Estimated by a model fitted to DFT

Q: What does ML-r2SCAN+rVV10 give for R-3m RbSmSe2(10-11) with an I4_1md NbAs(001) overlayer (remark: this method failed a lab check: work of separation)?
A: The work of interfacial separation is 1.3 J m-2.

Q: What does ML-r2SCAN+rVV10 give for I4/mmm TiGa3(001) with a Fd-3m LaRh2(110) overlayer?
A: The work of interfacial separation is 3.4 J m-2.

Q: What does ML-r2SCAN+rVV10 give for the Sn(100)/Si-terminated FeSi-structured CoSi(111) interface (remark: this method has passed no lab check, and failed one on pairs that react)?
A: The work of separation (WoS) is 2.2 J m-2.

Q: What does ML-r2SCAN+rVV10 give for R-3m Ti8C5(01-12) on Fm-3m Au(100)?
A: The work of interfacial separation is 2.8 J m-2.

Task: estimate the ML-r2SCAN+rVV10 result for F-43m ZnSe(110) with an I-42d ZnSnP2(110) overlayer.
Answer: work of interfacial separation 1.4 J m-2

Task: estimate the ML-r2SCAN+rVV10 result for Fm-3m Ag(100) on Pm-3m CuAu3(110).
Answer: work of interfacial separation 2.4 J m-2

Task: estimate the ML-r2SCAN+rVV10 result for P6/mmm YB2(10-10) on I4/mcm Fe2B(101).
Answer: work of interfacial separation 5.6 J m-2

Task: estimate the ML-r2SCAN+rVV10 result for P4/mbm RbAlF4(001) with a Pbcn CaNb2O6(010) overlayer.
Answer: work of interfacial separation 0.2 J m-2

Task: estimate the ML-r2SCAN+rVV10 result for Pnma BaCO3(100) with a Pnma BeAl2O4(100) overlayer.
Answer: work of interfacial separation 1.2 J m-2

Q: What does ML-r2SCAN+rVV10 give for Pm-3m Mg3NF3(100) with a Fm-3m LaBi(100) overlayer (remark: this method failed a lab check: work of separation)?
A: The work of interfacial separation is 0.5 J m-2.

Q: What does ML-r2SCAN+rVV10 give for Fm-3m Na2Te(110) with a Pbam Y4C5(010) overlayer (remark: this method failed a lab check: work of separation)?
A: The work of interfacial separation is 0.8 J m-2.

Task: estimate the ML-r2SCAN+rVV10 result for P21/c MoO2(010) on Im-3m Fe(100).
Answer: work of interfacial separation 2.2 J m-2

Task: estimate the ML-r2SCAN+rVV10 result for Fm-3m VN(100) with an Imm2 Cu2GeTe3(010) overlayer.
Answer: work of interfacial separation 0.7 J m-2

Task: estimate the ML-r2SCAN+rVV10 result for Fm-3m SrO(100) with a P-6m2 WN(0001) overlayer (remark: this method failed a lab check: work of separation).
Answer: work of interfacial separation 1.5 J m-2

Q: What does ML-r2SCAN+rVV10 give for P6_3/mmc Re(0001) with an I4/m Zr5Te4(110) overlayer?
A: The work of interfacial separation is 2.2 J m-2.

Q: What does ML-r2SCAN+rVV10 give for P63/mmc Ta2GaC(0001) on R-3m CuInO2(11-20) (remark: this method failed a lab check: work of separation)?
A: The work of interfacial separation is 3.2 J m-2.

Q: What does ML-r2SCAN+rVV10 give for the TiAl(101)/ruthenium diboride-structured OsB2(210) interface (remark: this method has passed no lab check, and failed one on pairs that react)?
A: The work of separation (WoS) is 4 J m-2.

Task: estimate the ML-r2SCAN+rVV10 result for Pnma SnSe(100) with a F-43m AlAs(110) overlayer.
Answer: work of interfacial separation 0.3 J m-2

Task: estimate the ML-r2SCAN+rVV10 result for Pnma CaTiO3(001) with a R3c BiAlO3(11-20) overlayer.
Answer: work of interfacial separation 2.8 J m-2

Q: What does ML-r2SCAN+rVV10 give for Pm-3m BaZrO3(100) with a R-3 Ba2BiSbO6(01-12) overlayer?
A: The work of interfacial separation is 1.6 J m-2.

Q: What does ML-r2SCAN+rVV10 give for Cu(111) on Sn-ended SrSnO3(010) (orthorhombic perovskite structure) (remark: this method failed a lab check: a work of adhesion's change between two substrates)?
A: The work of separation (WoS) is 1.6 J m-2.

Task: estimate the ML-r2SCAN+rVV10 result for Cmcm Pd3Te2(010) with a Cmcm TiSi2(010) overlayer.
Answer: work of interfacial separation 3 J m-2

Task: estimate the ML-r2SCAN+rVV10 result for P-3m1 Ba5Nb4O15(0001) on R-3m Ba3V2O8(0001).
Answer: work of interfacial separation 1.5 J m-2

Task: estimate the ML-r2SCAN+rVV10 result for the TiAl(101)/rutile-structured MgF2(100) interface (remark: this method failed a lab check: a work of adhesion's change between two substrates).
Answer: work of separation (WoS) 0.5 J m-2

Q: What does ML-r2SCAN+rVV10 give for P4/mmm PdHg(101) with a Cmcm HfSi2(021) overlayer?
A: The work of interfacial separation is 2.3 J m-2.

Task: estimate the ML-r2SCAN+rVV10 result for Fm-3m Au(111) on Cmcm ZrTe5(021).
Answer: work of interfacial separation 0.9 J m-2

Task: estimate the ML-r2SCAN+rVV10 result for Fm-3m Pb(111) with an I4_1md NbAs(101) overlayer.
Answer: work of interfacial separation 1.6 J m-2

Task: estimate the ML-r2SCAN+rVV10 result for Pnma LaGaO3(100) with a P6_3/mcm Hf5Ge3(10-10) overlayer (remark: this method failed a lab check: work of separation).
Answer: work of interfacial separation 3.2 J m-2

Q: What does ML-r2SCAN+rVV10 give for P6_322 Ni3N(11-21) with a P6_3/mmc Co(10-10) overlayer?
A: The work of interfacial separation is 3.9 J m-2.

Q: What does ML-r2SCAN+rVV10 give for Pnnm FeP2(101) with a Fd-3m Ge(100) overlayer?
A: The work of interfacial separation is 2.2 J m-2.

Q: What does ML-r2SCAN+rVV10 give for I4/mmm Rb2HgO2(001) with a P4/mmm FePd(101) overlayer (remark: this method failed a lab check: work of separation)?
A: The work of interfacial separation is 0.5 J m-2.

Q: What does ML-r2SCAN+rVV10 give for Im-3m Ta(111) with a Pm-3n Nb3Pt(111) overlayer?
A: The work of interfacial separation is 4.6 J m-2.